ML estimates (not calculations)

[ML-r²SCAN] tetragonal Zr10Al3Ga15Fe2Ru20 (P-4m2): light transmittance τ_v of a 10 nm layer = 19.8 %